Machine-learning estimates for known or invented materials (not calculations).

We ran ML-r2SCAN on the monoclinic NiBiAs (100) surface (space group No. 14) and found that its surface energy is 0.45 J/m².
When CdS0.0625Te0.9375/MgTe on CdS0.125Te0.875(001) is calculated with ML-HSE06 with spin–orbit coupling (remark: this method failed a lab check), the electron barrier from the first layer into the second is 1.13 eV.
We ran ML-HSE06 on C vacancy in CoAl3C3 (space group P63/mmc) (remark: further charges may be stable) and found that its transition level above valence band (+1/0) is 0.79 eV.
We ran ML-r²SCAN+rVV10 on P6/mmm LaCu2(10-10) grown on Fm-3m SrS(100) (remark: this method failed a lab check) and found that its work of separation is 1.03 J/m².
When the (11-3) surface of YPaC2 (space group P2/m) is calculated with ML-r2SCAN, the surface energy is 1.15 J/m².
When NbPdCu4 (space group F-43m) is calculated with ML-r2SCAN, the shear modulus is 81 GPa.
We ran ML-r²SCAN+rVV10 on tetragonal ordered CsAl0.5Ga0.5Te2 (space group No. 84) and found that its mean lattice thermal conductivity with one isotope of each element at 300 K by the Boltzmann equation in r2SCAN is 0.68 W/(m K).
We ran ML-HSE06 on orthorhombic UCoGe (space group No. 62) and found that its estimated band gap is 0.00 eV.